Machine-learning estimates, not calculations

At the ML-predicted r2SCAN+rVV10 level, hexagonal Hf(0001) on an orthorhombic VB(111) substrate shows a work of separation of 4.58 J/m².

At the ML-predicted r2SCAN+rVV10 level, L12 Ni3Si(100) on an orthorhombic PbBr2(100) substrate (remark: this method failed a lab check: work of separation) shows a work of separation of 1.14 J/m².

According to ML-predicted r2SCAN+rVV10, an Al(001)/Ti-terminated 312 MAX-type Ti3AlC2(0001) stack (remark: this method has passed no lab check, and failed one on pairs that react) has a work of separation of 3.99 J/m².

According to ML-predicted r2SCAN+rVV10, tetragonal ZrH2(112) on a fcc Ac(110) substrate has a work of separation of 1.49 J/m².